These calculated values have been blurred a little, so none is exact

C on Al's site next to C on O's site in α-Al2O3 was studied in approximate HSE06 (remark: a level of C_Al–C_O may be missing), where its binding energy (positive if they attract) (C_Al(-1) + C_O(-2) → C_Al–C_O(-3)) equals 4.32 eV.